Estimates for ideal, clean interfaces

Crystal, Theory, Remark, Interfacial work of separation [J/m²]
film of sulvanite-type Cu3VSe4(100) on orthorhombic FeP2(101), ML-predicted r²SCAN+rVV10, -, 1.2
film of β′-NbRu(101) on cubic CdTe(111)B, ML-predicted r²SCAN+rVV10, this method failed a lab check: work of separation, 2
film of trigonal CaMg2As2(0001) on cubic C(111), ML-predicted r²SCAN+rVV10, -, 1.8
film of tetragonal Zr2Ni(101) on tetragonal Nb4O5(101), ML-predicted r²SCAN+rVV10, -, 3.7
film of tetragonal AgYTe2(100) on cubic BeS(110), ML-predicted r²SCAN+rVV10, -, 0.5
Pmc21 AlInN2(010) [wurtzite (10-10)] on C2/c Nb2O5(100), ML-predicted r²SCAN+rVV10, -, 1.2
Pnnm OsP2(101) on R-3m KTbS2(10-14), ML-predicted r²SCAN+rVV10, -, 0.9
film of orthorhombic Ca2Si(100) on trigonal SrMg2Sb2(10-11), ML-predicted r²SCAN+rVV10, -, 1
Pm-3n Nb3Ge(111) on Im-3m K(111), ML-predicted r²SCAN+rVV10, -, 1
Fm-3m Rh(111) on C2/m Ta2Te3(20-1), ML-predicted r²SCAN+rVV10, -, 1.5
Pm-3m TbHg(110) on Im-3m Cs(100), ML-predicted r²SCAN+rVV10, -, 0.7
Fm-3m HfB12(111) on Pm-3m RuAl(100), ML-predicted r²SCAN+rVV10, -, 6.7